Calculated results with some random noise added

θ-Al2O3, interstitial H beside a missing Al atom | approximate HSE06 | fixed-charge binding energy for v_Al(-2) + H_i(+1) → v_Al–H_i(-1) 2.99 eV
wurtzite GaN, complex of indium substituting for gallium and magnesium on the gallium site | approximate HSE06 (remark: a level of In_Ga–Mg_Ga(0) may be missing) | reaction energy gain for In_Ga(0) + Mg_Ga(0) → In_Ga–Mg_Ga(0) -0.25 eV